PbTe₃S₄ (P3) by ML-PBEsol -> atomic volume 28.2 A^3/atom
YbYIn₄Te₃O₃ (P1) by ML-r2SCAN -> atomic volume 24.6 A^3/atom